Estimated by a model fitted to DFT

Calculations on P63/mmc Ru(10-11) on I4122 CdAs2(100) with ML-estimated r2SCAN+rVV10 (remark: this method failed a lab check: work of separation) yield a work of separation W<sub>sep</sub> of 2.52 J m-2.

Calculations on the P6<sub>3</sub>/mmc Er(0001)/Cmce KO(110) interface with ML-estimated r2SCAN+rVV10 (remark: this method failed a lab check: work of separation) yield a work of separation W<sub>sep</sub> of 2.26 J m-2.

With ML-estimated r2SCAN+rVV10, we obtain for the Fm-3m K<sub>2</sub>Pt(111)/Fm-3m Li<sub>2</sub>Te(111) interface a work of separation W<sub>sep</sub> of 0.44 J m-2.

Calculations on the P4/nmm HfSiS(001)/P6<sub>3</sub>/mmc Ta<sub>2</sub>GaC(0001) interface with ML-estimated r2SCAN+rVV10 yield a work of separation W<sub>sep</sub> of 2.39 J m-2.

Calculations on the P6<sub>3</sub>mc BeO(10-10)/Amm2 BaTiO<sub>3</sub>(100) interface with ML-estimated r2SCAN+rVV10 yield a work of separation W<sub>sep</sub> of 1.1 J m-2.

Calculations on R-3m MoB2(10-14) on Fm-3m MgSe(100) with ML-estimated r2SCAN+rVV10 (remark: this method failed a lab check: work of separation) yield a work of separation W<sub>sep</sub> of 0.9 J m-2.

Calculations on the I4<sub>1</sub>md NbAs(103)/I4/mmm Ba<sub>2</sub>ZrS<sub>4</sub>(110) interface with ML-estimated r2SCAN+rVV10 (remark: this method failed a lab check: work of separation) yield a work of separation W<sub>sep</sub> of 0.79 J m-2.

With ML-estimated r2SCAN+rVV10, we obtain for the P6<sub>2</sub>22 NbSi<sub>2</sub>(10-10)/Fm-3m CdF<sub>2</sub>(110) interface (remark: this method failed a lab check: work of separation) a work of separation W<sub>sep</sub> of 1.95 J m-2.

With ML-estimated r2SCAN+rVV10, we obtain for the Pbcm PbO(100)/P3<sub>1</sub>21 GeO<sub>2</sub>(10-10) interface a work of separation W<sub>sep</sub> of 0.97 J m-2.

With ML-estimated r2SCAN+rVV10, we obtain for the Pnnm Zr<sub>2</sub>Se(010)/Pm-3m TiTc(111) interface a work of separation W<sub>sep</sub> of 3.68 J m-2.

With ML-estimated r2SCAN+rVV10, we obtain for R-3m HgIn(11-20) on Pmmn TaNi3(010) a work of separation W<sub>sep</sub> of 3.25 J m-2.

With ML-estimated r2SCAN+rVV10, we obtain for the Pmmn TaNi<sub>3</sub>(010)/P6<sub>3</sub>/mmc CrSb(10-10) interface a work of separation W<sub>sep</sub> of 3.5 J m-2.

With ML-estimated r2SCAN+rVV10, we obtain for the P6/mmm TiB<sub>2</sub>(10-11)/P-3m1 MgI<sub>2</sub>(0001) interface (remark: this method failed a lab check: work of separation) a work of separation W<sub>sep</sub> of 0.33 J m-2.

Calculations on the P-3m1 CaZn<sub>2</sub>As<sub>2</sub>(0001)/P4<sub>2</sub>/nmc ZrO<sub>2</sub>(001) interface with ML-estimated r2SCAN+rVV10 yield a work of separation W<sub>sep</sub> of 0.84 J m-2.

Calculations on Pb(001) bonded to Si-terminated La<sub>2</sub>SiO<sub>5</sub>(010) with ML-estimated r2SCAN+rVV10 (remark: this method failed a lab check: a work of adhesion's change between two substrates) yield a work of separation W<sub>sep</sub> of 0.41 J m-2.

Calculations on Fm-3m InTe(100) on Fm-3m Co2MnAl(110) with ML-estimated r2SCAN+rVV10 yield a work of separation W<sub>sep</sub> of 1.61 J m-2.

With ML-estimated r2SCAN+rVV10, we obtain for P4/nmm PbBrF(001) on Pn-3m Cu2O(110) a work of separation W<sub>sep</sub> of 0.58 J m-2.

With ML-estimated r2SCAN+rVV10, we obtain for W(110) bonded to ZnF<sub>2</sub>(110) (remark: this method failed a lab check: a work of adhesion's change between two substrates) a work of separation W<sub>sep</sub> of 0.93 J m-2.

With ML-estimated r2SCAN+rVV10, we obtain for Cu(111) bonded to Y<sub>2</sub>SiO<sub>5</sub>(−111) (remark: this method failed a lab check: a work of adhesion's change between two substrates) a work of separation W<sub>sep</sub> of 1.16 J m-2.

Calculations on the Fm-3m Li<sub>2</sub>Se(110)/P4/nmm BaHBr(001) interface with ML-estimated r2SCAN+rVV10 yield a work of separation W<sub>sep</sub> of 0.23 J m-2.

Calculations on Pm-3m TiIr3(100) on R-3m RbLaS2(10-11) with ML-estimated r2SCAN+rVV10 (remark: this method failed a lab check: work of separation) yield a work of separation W<sub>sep</sub> of 1.5 J m-2.

Calculations on the P6<sub>3</sub>/mmc Ti<sub>2</sub>GaN(0001)/I4/mmm NbGa<sub>3</sub>(112) interface with ML-estimated r2SCAN+rVV10 yield a work of separation W<sub>sep</sub> of 4.02 J m-2.

Calculations on the P6<sub>3</sub>/mmc Co(0001)/Fm-3m NaI(100) interface with ML-estimated r2SCAN+rVV10 (remark: this method failed a lab check: work of separation) yield a work of separation W<sub>sep</sub> of 0.57 J m-2.

Calculations on Fm-3m PbS(110) on P42/mnm MgF2(110) with ML-estimated r2SCAN+rVV10 yield a work of separation W<sub>sep</sub> of 0.36 J m-2.